Machine-learning estimates, not calculations

TiO2 (P42/mnm), Zn hopping via vacancies, rutile, on Ti's site, paired with a vacancy of Ti, charge -6; ML-predicted HSE06; migration enthalpy 1.57 eV